Estimated by a model fitted to DFT

At the ML-estimated r²SCAN+rVV10 level, I4/mcm W2B(101) on Fd-3m ZrW2(110) shows a W_sep of 6.91 J/m².
At the ML-estimated r²SCAN+rVV10 level, the YScO3(001)/KZnF3(110) interface shows a W_sep of 2.29 J/m².